rhombohedral Bi₂Se₄Si [R-3m]
functional: ML-DFT (r2SCAN)
estimated band gap: 0.67 eV